Estimates for ideal, clean interfaces

{"compound": "I4/mmm NbPd3(001)/P4/mmm TiAl(101) interface", "method": "surrogate r2SCAN+rVV10", "interfacial work of separation [J m-2]": 4.31}
{"compound": "Cmce Ga(111)/P4/mmm TiAl(001) interface", "method": "surrogate r2SCAN+rVV10", "interfacial work of separation [J m-2]": 4.28}
{"compound": "C2/m TaSb2(10-1) on Fm-3m LaMg3(111)", "method": "surrogate r2SCAN+rVV10", "interfacial work of separation [J m-2]": 2.2}
{"compound": "Cmc21 Zn2PN3(100) on R-3m AgScO2(0001)", "method": "surrogate r2SCAN+rVV10", "interfacial work of separation [J m-2]": 1.61}
{"compound": "I4_1/amd YSi2(001)/Amm2 BaTiO3(100) interface", "method": "surrogate r2SCAN+rVV10", "remark": "this method failed a lab check: work of separation", "interfacial work of separation [J m-2]": 1.61}
{"compound": "Pnma YF3(010)/Fm-3m PbS(100) interface", "method": "surrogate r2SCAN+rVV10", "interfacial work of separation [J m-2]": 0.33}
{"compound": "AgMg(110)/CeO2(110) (fluorite type)", "method": "surrogate r2SCAN+rVV10", "remark": "this method failed a lab check: a work of adhesion's change between two substrates", "interfacial work of separation [J m-2]": 1.58}
{"compound": "Cmcm ZrSi(010) on F-43m AlP(100)", "method": "surrogate r2SCAN+rVV10", "remark": "this method failed a lab check: work of separation", "interfacial work of separation [J m-2]": 1.94}
{"compound": "P43212 ZnP2(001) on Fm-3m PrN(100)", "method": "surrogate r2SCAN+rVV10", "interfacial work of separation [J m-2]": 1.11}
{"compound": "Pm-3m Pd3Sn(100) on Fm-3m KBr(100)", "method": "surrogate r2SCAN+rVV10", "remark": "this method failed a lab check: work of separation", "interfacial work of separation [J m-2]": 0.68}
{"compound": "Pm-3m Sr3SnO(100)/P2_1/c TaON(100) interface", "method": "surrogate r2SCAN+rVV10", "remark": "this method failed a lab check: work of separation", "interfacial work of separation [J m-2]": 2.25}
{"compound": "Rh(111)/Hf-terminated HfB2(0001) (aluminium diboride type)", "method": "surrogate r2SCAN+rVV10", "remark": "this method has passed no lab check, and failed one on pairs that react", "interfacial work of separation [J m-2]": 6.13}